# ML estimates for real and hypothetical materials (not simulated directly)

Formula & Space group & Method & Shear modulus μ [GPa] \\
\hline
Sc$_{12}$Ni$_{6}$Si & C2/m & ML-r²SCAN & 28.4 \\